Estimated by a model fitted to DFT

bixbyite In2O3, nearest-neighbor pair of a Li atom at an interstitial site and As at an O site; ML-estimated HSE06; binding energy of the 0 complex 0.62 eV
germanium, substitutional N on the Ge sublattice paired with a Na interstitial; ML-HSE06; pair binding energy for a Fermi level at the conduction band's bottom 0.91 eV
monoclinic HfO2, Fe on Hf's site next to interstitial N; ML-estimated HSE06 (remark: shallow levels aren't counted); position of the 0/-1 level above the VBM 2.74 eV
Hf0.5Zr0.5O2 in hafnia's polar orthorhombic form, with Hf and Zr in alternate (001) planes, As at a site normally held by O in the first coordination shell of N substituting for O; ML-predicted HSE06 (remark: shallow levels aren't counted); energy of the +4/+2 transition above the valence band top 2.16 eV
garnet Y3Al5O12, interstitially diffusing Fe [+2]; ML-r2SCAN; energy barrier for diffusion (excluding formation) 0.77 eV
wurtzite GaN in P63mc, nearest-neighbor pair of a gallium vacancy and arsenic at a gallium site; surrogate HSE06; neutral-state association energy 4.26 eV
CuAu-type InGaAs2, nearest-neighbor pair of P at an As site and C on the As site, an ordered alloy; estimated HSE06; binding energy for C_As(-1) + P_As(0) → C_As–P_As(-1) -0.02 eV
rutile (TiO2), Zn on the Ti site beside K substituting for Ti; estimated HSE06; energy released by the reaction K_Ti(-1) + Zn_Ti(-2) → K_Ti–Zn_Ti(-3) 0.53 eV
β-Ga2O3, nearest-neighbour pair of the S-on-O substitution and the Ta-on-Ga substitution; surrogate HSE06 (remark: shallow levels aren't counted); +6/+4 charge-state transition energy above the VBM 0.76 eV
zinc-blende SiGe in F-43m, one W atom in place of a host Ge atom next to substitutional Be on the Si site, an ordered alloy; surrogate HSE06; equilibrium binding energy at the valence band's top 1.68 eV
SiC, interstitial Ru atoms, q = +3, 3C; ML-predicted r2SCAN; diffusion barrier 2.87 eV
zinc-blende AlAs in F-43m, Cl atom occupying an As site beside Br replacing an As atom; ML-HSE06; fixed-charge binding energy for Br_As(0) + Cl_As(0) → Br_As–Cl_As(0) 0.6 eV
bulk 2H-WSe2, K_i interstitial beside a Cd atom occupying a W site; ML-predicted HSE06; binding energy for Cd_W(-2) + K_i(+1) → Cd_W–K_i(-1) 0.92 eV
ZnS in F-43m, Ta substituting Zn and migrating via a Zn vacancy with charge +1, zinc-blende; ML-estimated HSE06; migration barrier 1.84 eV
h-BN in P63/mmc, Ga on B's site next to Mg on B's site; ML-HSE06; association energy for Ga_B(0) + Mg_B(0) → Ga_B–Mg_B(0) 0.5 eV
C in Fd-3m, Ga replacing a C atom beside a B_C substitution; ML-HSE06; binding energy of the 0 complex 2.36 eV
zinc-blende InP, Mo in place of one In atom paired with N on the P site; ML-HSE06 (remark: shallow levels aren't counted); transition level above valence band (+1/0) 1.07 eV
θ-Al2O3, Cd in place of one Al atom paired with a Zn atom occupying an Al site; estimated HSE06 (remark: shallow levels aren't counted); location of ε(+1/0) above the valence band edge 0.41 eV
cubic Sc2O3 in Ia-3, calcium in place of one scandium atom paired with an iron atom occupying a scandium site; ML-estimated HSE06; binding energy for Ca_Sc(0) + Fe_Sc(+2) → Ca_Sc–Fe_Sc(+2) 0.38 eV
rutile SnO2 in P42/mnm, Sr on Sn's site next to interstitial vanadium (V, which isn't a vacancy); ML-predicted HSE06; binding energy (positive if they attract) (Sr_Sn(-1) + vanadium_i(+3) → Sr_Sn–vanadium_i(+2)) 2.25 eV
β-Si3N4, La on Si's site next to interstitial O; estimated HSE06; binding energy (positive if they attract) (La_Si(0) + O_i(0) → La_Si–O_i(0)) 1.34 eV
wurtzite AlN, As interstitial in charge state +3; ML-predicted HSE06; activation energy for migration 1.76 eV
monoclinic ZrO2 in P21/c, C substituting for O next to O at a Zr site; surrogate HSE06 (remark: shallow levels aren't counted); transition level above valence band (-4/-6) 4.8 eV
MgO in Fm-3m, Fe migration by the vacancy mechanism, rock-salt, on Mg's site, paired with a vacancy of Mg, charge +1; estimated HSE06; migration energy 2.96 eV